Estimates from a network trained on simulations (not simulated directly).

| Compound | Space group | Theory | Electron effective mass m* [mₑ] |
|---|---|---|---|
| BiAlCrO$_{6}$ | No. 102 | ML-r2SCAN meta-GGA | 6 |
| Bi$_{2}$BS$_{4}$F | No. 8 | ML-r2SCAN meta-GGA | 0.4 |